compound	space group	theory	result
In₄Sb₄IrPdAu₁₄	No. 12	ML-DFT-r2SCAN	D(E_F) with spin-orbit interaction 0.387 per eV per atom
Sr₅La₁₀Zn₁₂ intermetallic	No. 9	ML-DFT-r2SCAN	electrical resistivity times electron MFP 48.0 ×10⁻¹⁶ Ω m²
Li2RaAl4Si4O16	Iba2	ML-DFT-r2SCAN	specific heat c_v at 298 K 0.592 J/g·K
BaMg₂₈Al₂Si₄Os₂	No. 187	ML-DFT-r2SCAN	electrical resistivity times electron MFP 28.8 ×10⁻¹⁶ Ω m²
K₂SrZnPdO₄	No. 8	ML-DFT-r2SCAN	electronic polarisability 16.7 Å³ per formula unit
sodium strontium aluminum fluoride (NaSrAlF₆)	No. 33	ML-r²SCAN shifted to the HSE06 gap	Δn(λ → ∞) 0.0037
Ru₁₂ZnGa₃ intermetallic	No. 123	ML-DFT-r2SCAN	electronic density of states at the Fermi level N(E_F) 0.96 per eV per atom
MgPt₅Au₂ intermetallic	No. 139	ML-DFT-r2SCAN	imaginary part of the interband dielectric function at 2 eV 24.0